These calculated values have been blurred a little, so none is exact

At the approximate HSE06 level, Ga on Al's site next to a vacancy of O in θ-Al2O3 (space group C2/m) shows a binding energy of the -1 complex of 1.09 eV.